formula & space group & system & functional & remark & result \\
\hline
BeY16Ge7Se32 & P-43m & (100) surface & ML-r²SCAN & - & VBM depth below vacuum 4.65 eV \\
cubic K3NaTa4O12 & Im-3m & potassium–tantalum anti-site defect pair, charge: 0 & ML-r²SCAN & - & ΔE for site exchange of a nearby atom pair 6.31 eV \\
orthorhombic La3Mg2Pd9 & Immm & - & ML-r²SCAN & - & rigidity modulus 31.9 GPa \\
tetragonal Cs2HgSiO4 & I-4 & (100) facet & ML-r²SCAN & - & VBM depth below vacuum 5.17 eV \\
trigonal Cs2Pb2Ni2O7 & P-3m1 & - & ML-r²SCAN & - & effective mass of holes 7.3 mₑ \\
Cd0.1875Mg0.8125S0.6875Se0.3125/AlAs on GaAs(110) & - & - & ML-HSE06 + spin-orbit coupling & this method failed a lab check & CBM of the second layer relative to the first layer 0.11 eV \\
Fm-3m Ir(110) on F-43m InAs(100) & - & - & ML-r2SCAN+rVV10 with HSE06 band edges & this method failed a lab check & Ec − EF at the interface -0.06 eV \\
triclinic SrRhSbO6 & P1 & (100) facet, from the bulk band edges & ML-HSE & - & VBM depth below vacuum 6.61 eV \\
triclinic PrTh9NiBi5 & P-1 & - & ML-r²SCAN & - & ωp 2.20 eV \\
orthorhombic TmInO3 & Immm & - & ML-r²SCAN & - & ε_elec from r2SCAN 4.01 \\
FeSn(10-10)/KCl(100) stack & - & - & ML-r2SCAN+rVV10 & this method failed a lab check & ideal work of separation 0.31 J/m² \\
monoclinic CrTi3Te8 & C2/m & - & ML-r²SCAN & - & ωp 2.61 eV \\
non-crystalline SiTeS (atomic ratio Si:Te:S = 11:79:10) & - & - & ML-HSE & a learned potential made the glass & estimated band gap (tail states excluded) 1.37 eV \\
hexagonal ordered LaIn0.5Ga0.5 & P6/mmm & - & ML-r²SCAN & - & estimated electronic band gap 0.00 eV \\
PbZrO3/Sr0.5Ba0.5TiO3 heterojunction, coherently strained to (001)-oriented SrZr0.75Ge0.25O3 & - & - & an ML model of a dielectric-dependent hybrid + spin-orbit coupling & this method failed a lab check & CBM of the second layer relative to the first layer -0.70 eV \\
non-crystalline Si–Y–Al–O (19.2 at.% Si, 11.6 at.% Y, 5.4 at.% Al and 63.8 at.% O) & - & - & ML-r2SCAN+rVV10 & a learned potential made the glass & formation energy -3.29 eV per atom \\